{"compound": "Pd9SnAl2", "space_group": "P4/mmm", "method": "ML-r2SCAN meta-GGA", "plasma frequency ωp [eV]": 3.99}
{"compound": "Hf3Ag14P3Ru3Au2", "space_group": "R-3m", "method": "ML-r2SCAN meta-GGA", "plasma frequency ωp [eV]": 3.09}
{"compound": "Sr3CuIn3", "space_group": "C2/m", "method": "ML-r2SCAN meta-GGA", "plasma frequency ωp [eV]": 2.85}
{"compound": "Al12Fe5Ge15", "space_group": "R-3m", "method": "ML-r2SCAN meta-GGA", "plasma frequency ωp [eV]": 1.81}
{"compound": "Sr6YLa", "space_group": "Amm2", "method": "ML-r²SCAN+rVV10", "plasma frequency ωp [eV]": 1.42}
{"compound": "Ca16Zn3Ga12Cu", "space_group": "P-6m2", "method": "ML-r2SCAN meta-GGA", "plasma frequency ωp [eV]": 2.31}
{"compound": "Ho12Ta3Al3NiAu", "space_group": "I4/mmm", "method": "ML-r2SCAN meta-GGA", "plasma frequency ωp [eV]": 1.82}
{"compound": "MgSnPPd4", "space_group": "Pmm2", "method": "ML-r2SCAN meta-GGA", "plasma energy ħω_p (r2SCAN) [eV]": 4.47}
{"compound": "Mg3Pd4", "space_group": "R-3", "method": "ML-r2SCAN meta-GGA", "plasma frequency ωp [eV]": 5.14}
{"compound": "Zr12TaSb4F", "space_group": "P-62m", "method": "ML-r2SCAN meta-GGA", "plasma frequency ωp [eV]": 2.08}
{"compound": "NiPd5Tl2H", "space_group": "P4/mmm", "method": "ML-r2SCAN meta-GGA", "plasma frequency ωp [eV]": 3.11}
{"compound": "Mn5Sn10Pt6S36", "space_group": "I4_1/amd", "method": "ML-r2SCAN meta-GGA", "plasma frequency ωp [eV]": 0.81}
{"compound": "YPtGa4", "space_group": "Cmcm", "method": "ML-r2SCAN meta-GGA", "plasma frequency ωp [eV]": 4.66}
{"compound": "ErHfN2", "space_group": "R-3m", "method": "ML-r2SCAN meta-GGA", "plasma frequency ωp [eV]": 6.65}
{"compound": "La4NSe2S", "space_group": "P2/m", "method": "ML-r²SCAN+rVV10", "plasma frequency ωp [eV]": 2.89}
{"compound": "Ca2ScZrBi4", "space_group": "P2/m", "method": "ML-r2SCAN meta-GGA", "plasma frequency ωp [eV]": 2.85}